# Output of a DFT surrogate for materials that may not exist

Calculations on a (100)-oriented surface of Zr$_3$BiAs$_4$ in Immm, no. 71 with ML-r2SCAN+rVV10 yield a work function Φ of 4.26 eV.